Estimates, from a fitted model

For each compound: ML-estimated enthalpy of formation from the elements [eV atom⁻¹]; ML-estimated Debye temperature [kelvins]; ML-estimated bulk modulus B [GPa]; ML-estimated shear modulus [GPa]
AgAsF6 | -2.0 177 19.4 7.1
Ba3Gd2Sb2Cl2O8 | -2.8 252 54 26
Cs2ErAgCl6 (cesium erbium silver chloride) | -2.2 169 26.9 12
MnAg intermetallic | 0.02 266 83 36
VGe3 (vanadium germanide) | -0.12 436 118 90
orthorhombic InPt5 intermetallic (Cmmm, #65) | -0.23 234 233 68
Sc2Cu3 intermetallic | -0.25 342 97 40
TaCu2 intermetallic | -0.01 333 180 80